# Values estimated by a neural network for possibly hypothetical materials (not first-principles results)

ML-r2SCAN run on bcc tantalum, dilute Sb solute finished: solution energy relative to the elemental solute = -0.46 eV